Surrogate-model predictions

## YbSi2 (10-11)/Pt (110) interface
ML-r2SCAN+rVV10 results
work of separation: 4.69 J/m²

## Ti5Te4 (110)/hexagonal Co (10-11) interface
ML-r2SCAN+rVV10 results
work of separation: 2.08 J/m²

## ZnTiO3 (10-14)/Y2Si2O7 (110) interface
ML-r2SCAN+rVV10 results
work of separation: 1.51 J/m²

## LiZnN (110)/Ca3SiO (001) interface
ML-r2SCAN+rVV10 results
work of separation: 1.2 J/m²

## Ta2Ni (110)/CrB (010) interface
ML-r2SCAN+rVV10 results
work of separation: 5.53 J/m²

## SrHg (110)/Cu (100) interface
ML-r2SCAN+rVV10 results
work of separation: 2.11 J/m²

## rhombohedral GeTe (11-20)/Mg3Nb6O11 (01-12) interface
ML-r2SCAN+rVV10 results
work of separation: 1.41 J/m²

## Fm-3m PbS(100) on R-3m KTbS2(0001)
ML-r2SCAN+rVV10 results
work of separation: 0.25 J/m²

## I41/amd WB(112) on Pm-3m Sc3InN(100)
ML-r2SCAN+rVV10 results
work of separation: 4.16 J/m²

## Nb2Se9 (001)/CrN (100) interface
ML-r2SCAN+rVV10 results
work of separation: 0.71 J/m²

## TiN (100)/Ti2AlC (0001) interface
ML-r2SCAN+rVV10 results
work of separation: 3.05 J/m²

## Sr2Ta2O7 (010)/BaSrTi2O6 (100) [perovskite (110)] interface
ML-r2SCAN+rVV10 results
work of separation: 0.99 J/m²

## AlPO4 (10-10)/AlInN2 (010) [wurtzite (10-10)] interface
ML-r2SCAN+rVV10 results
work of separation: 1.21 J/m²

## Ta (110)/Sb (01-15) interface
ML-r2SCAN+rVV10 results
work of separation: 2.63 J/m²

## IrGe (101)/HgIn (01-12) interface
ML-r2SCAN+rVV10 results
work of separation: 1.82 J/m²

## β-Co (100)/ZrSe3 (001) interface
ML-r2SCAN+rVV10 results
remark: this method failed a lab check: work of separation
work of separation: 1.62 J/m²

## MgTiO3 (0001)/InF3 (0001) interface
ML-r2SCAN+rVV10 results
work of separation: 1.62 J/m²

## tetragonal YSi2 (001)/SrTl (100) interface
ML-r2SCAN+rVV10 results
work of separation: 1.9 J/m²

## Imm2 Cu2GeTe3(101) on P21/m Pt6Si5(001)
ML-r2SCAN+rVV10 results
work of separation: 2.01 J/m²

## TbHg (110)/LaGa2 (10-12) interface
ML-r2SCAN+rVV10 results
work of separation: 1.95 J/m²

## CrN (100)/MgMoN2 (10-12) interface
ML-r2SCAN+rVV10 results
work of separation: 2.04 J/m²

## Ru2Si (010)/LaCrO3 (001) interface
ML-r2SCAN+rVV10 results
remark: this method failed a lab check: work of separation
work of separation: 2.21 J/m²

## Pt3Si (11-1)/BiTaO4 (010) interface
ML-r2SCAN+rVV10 results
remark: this method failed a lab check: work of separation
work of separation: 1.14 J/m²

## P-3m1 Ho2O2Se(01-11) on R-3c InF3(01-12)
ML-r2SCAN+rVV10 results
work of separation: 1.31 J/m²